Surrogate-model predictions

estimated HSE06 run on β-Si3N4, C on Si's site next to Zr on Si's site finished: complex binding energy for total charge -2 = 1.83 eV